Approximate values: calculated results with some random noise added.

For the E_seg (from bulk Si) for Cl as an interstitial at the interface of Ge on Si(110) (1.59×10¹⁴ per cm²) (remark: another sort of site lies lower), the approximate DFT (r2SCAN) value is about -0.10 eV.
The short answer is that the approximate hybrid DFT (HSE06) pair binding energy (positive if bound) for Fermi level at the host's own trapped hole's level for a pair made of a Sn atom occupying an In lattice site and a N atom occupying an O lattice site (Sn_In–N_O) in bixbyite indium oxide (remark: N_O–Sn_In(+5) has rearranged away from the named sites; the host may rearrange around N_O–Sn_In(+5); N_O–Sn_In(+5) may not be converged; N_O(+5) may not be converged) is about -1.86 eV.
According to approximate DFT (r2SCAN), the ε(-/2-) − E_v for a missing N atom (V_N) in wurtzite aluminum nitride (P63mc, hexagonal) equals 4.7 eV.
Within the approximate DFT (r2SCAN) approximation, the [0 1 0] migration barrier for Cr diffusing interstitially in ordered crystalline IGZO (q=+3, unpaired electrons: 3) (remark: r2SCAN's barrier changed by +0.41 eV from the smaller supercell to the larger, so it may not be converged in the cell's size) takes the value 1.11 eV.
Next is Al0.125Ga0.875Sb/InAs on GaSb(110), where approximate HSE06+SOC puts the conduction band offset (InAs relative to Al0.125Ga0.875Sb) at -1.17 eV.
Based on approximate r2SCAN (VASP, relaxed, k points: 3), the Φ_Bn shift for the Se-doped a-Ti0.50(Si,Ge)0.50/Si0.5Ge0.5 contact (wide-cell sample 3, dopant on Ge site 8 in plane 5, with 1 Ge and 3 Si neighbors) is estimated at -0.64 eV.
In the case of PbTiO3(100) (Pm-3m) on top of KMgH3(100) (Pm-3m), the valence band offset (PbTiO3 relative to KMgH3) from approximate r2SCAN+rVV10 with HSE06 band edges is about -0.11 eV.
Note on a pair made of a missing In atom and a Mg atom occupying an In lattice site (V_In–Mg_In) in c-indium oxide: metastable ε(2-/3-) − E_v with approximate DFT (r2SCAN) is about 1.3 eV.
For a pair made of a Ti atom occupying an Al lattice site and a S atom occupying a N lattice site (Ti_Al–S_N) in wurtzite aluminum nitride (P63mc, hexagonal), the minimum computed energy of the pair at 4.37 Å relative to the pair at its shortest separation (total charge +2) at the approximate DFT (r2SCAN) level of theory is -0.40 eV.
For a pair made of a Si atom occupying a La lattice site and a Ge atom occupying a La lattice site (Si_La–Ge_La) in hexagonal lanthanum oxide (P-3m1, trigonal), we find the approximate hybrid DFT (HSE06) pair binding energy (positive if bound) for Fermi level at the host's own trapped hole's level to be -0.2 eV.
The approximate DFT (r2SCAN) functional places the site energy when replacing a host atom in the third silicon atomic layer, with the main interface site taken as zero for the Si0.5Ge0.5/Si(110) heterostructure with an interfacial Ge or Si atom replaced by Al (1.19×10¹⁴ per cm²) (remark: the alloy is an ordered stand-in) at 0.29 eV.
